A fitted model's guesses for real and hypothetical materials

formula, symmetry, method, result
PtAu4Zn2Sc, R-3m, ML-r2SCAN meta-GGA, mean sound speed 1.56 km/s
Ca15La5SnAu7, P2/m, ML-r2SCAN meta-GGA, volume 32.8 Å³ per atom
In₇Ga₅Ni₁₅Sn₂₁, "R3m, No. 160", ML-r2SCAN meta-GGA, formation energy with spin-orbit coupling -0.15 eV/atom
BaP10, Cmc21, ML-r2SCAN meta-GGA, largest longitudinal e 0.27 C/m²